| compound | space group | system | theory | remark | result |
|---|---|---|---|---|---|
| cubic Pb6GeO8 | F-43m | - | ML-HSE06 hybrid DFT | - | electronic dielectric constant 4.7 |
| NbCr2 on a β-Ga2O3(-201) substrate | - | - | ML-r2SCAN with HSE06 band edges | this method failed a lab check | n-type SBH -0.1 eV |
| monolayer PbI2 on In(001) | - | - | ML-r2SCAN+rVV10 with HSE06 band edges | this method failed a lab check | n-type SBH -0.2 eV |
| Cr3Mo/ZrO2 interface, interfacial oxygen 7 nm⁻² | - | - | ML-r2SCAN meta-GGA | a learned potential made the glass; this method failed a lab check | EWF 4.4 eV |
| cubic Cs2TlYF6 | Fm-3m | - | ML-r2SCAN meta-GGA | - | r2SCAN-calculated ε_inf 2.4 |
| MgEr on a diamond(111) substrate | - | - | ML-r2SCAN with HSE06 band edges | this method failed a lab check; 4f levels left out | n-type SBH 4.2 eV |
| a-Ge22Sb10Te68 | - | - | ML-r2SCAN+rVV10 | a learned potential made the glass | Young's modulus of elasticity 21 GPa |
| C9H20FrN3O2Se | P-1 | - | ML-r2SCAN+rVV10 | - | hole effective mass 11 m_0 |
| Sr3MgSe4 | Cmmm | - | ML-r2SCAN and r2SCAN+rVV10 | - | static ε_r 16 |
| tetragonal LaScP | I4/mmm | - | ML-r2SCAN meta-GGA | - | ΔH_f -1.2 eV/atom |
| AgCdInS3 | Cc | - | ML-r2SCAN+rVV10 | - | incompressibility 62 GPa |
| Y3Te2S2 | C2/m | neutral S vacancy, S-rich | ML-r2SCAN meta-GGA | - | E_f 4.9 eV |
| CdZnTe2(100) [P-4m2] [zincblende (110)] covered by NaCl(100) [Fm-3m] | - | - | ML-r2SCAN+rVV10 with HSE06 band edges | - | E_v(NaCl) - E_v(CdZnTe2) -2.8 eV |
| trigonal TlMnScF6 | P312 | - | ML-r2SCAN+U | - | estimated bandgap energy 4.3 eV |
| cubic Mg6Cu23 | Fm-3m | pair of Mg_Cu and Cu_Mg antisite defects, charge: 0 | ML-r2SCAN meta-GGA | - | close anti-site pair energy 0.4 eV |
| Ni(111) on GaPO4(01−12) (berlinite structure) | - | - | ML-r2SCAN+rVV10 with HSE06 band edges | - | n-type SBH 2.5 eV |
| orthorhombic AlNaS | Pnma | neutral Al vacancy, Al-rich growth conditions | ML-r2SCAN meta-GGA | - | E_f 0.5 eV |
| tetragonal LiSi8IrRu10 | P4/mmm | - | ML-r2SCAN meta-GGA | - | estimated bandgap energy 0.0 eV |
| a-As14Ge15S19Se52 | - | - | ML-r2SCAN+D3 | a learned potential made the glass | energy of formation per atom -0.1 eV/atom |
| hexagonal Ba5Re3O15F (10-10) surface | P63cm | - | ML-r2SCAN meta-GGA | - | E_vac − E_VBM 5.3 eV |
| triclinic MgAlBO4 | P1 | substitutional N on the O site | an ML model of the study of a defect (r2SCAN, against HSE06's band edges) | further charges may be stable | defect formation energy E_f (E_F at midgap, most favorable chemical potentials) 2.1 eV |
| tetragonal Sr4Bi2O | I4mm | - | ML-r2SCAN meta-GGA | - | estimated bandgap energy 1.3 eV |
| Ta(110)/KCl(001) (rock salt structure) | - | - | ML-r2SCAN+rVV10 with HSE06 band edges | - | n-type SBH 1.9 eV |
| triclinic Bi7H10C7Cl4O4 | P-1 | - | ML-r2SCAN+rVV10 | - | CBM effective mass 0.9 m_0 |
| Al80Ca12Ir8 metallic glass | - | - | ML-r2SCAN meta-GGA | a learned potential made the glass | density (d) 3.6 g/cm^3 |
| BeTa/ZrO2 interface | - | - | ML-r2SCAN meta-GGA | a learned potential made the glass; this method failed a lab check | EWF 3.9 eV |
| monoclinic MgZn8PdRh10 | C2 | - | ML-r2SCAN meta-GGA | - | rigidity modulus 77 GPa |
| orthorhombic CsAgS (121) surface | Pnma | from the bulk band edges | ML-r2SCAN meta-GGA | - | E_vac − E_VBM 4.3 eV |
| rhombohedral Ca2Zr7O16 | R-3 | - | ML-GW (G₀W₀@r2SCAN) | - | estimated bandgap energy 6.1 eV |
| orthorhombic Fe6RhPd5 | Immm | - | ML-r2SCAN meta-GGA | - | incompressibility 183 GPa |
| Y3ScGa4O12 | Ia-3 | - | ML-HSE06 hybrid DFT | - | electronic dielectric constant 3.8 |
| MnSb(10-11) [P63/mmc] on AgGaS2(103) [I-42d] | - | - | ML-r2SCAN+rVV10 | this method failed a lab check | ideal work of separation (W_sep) 1.5 J/m^2 |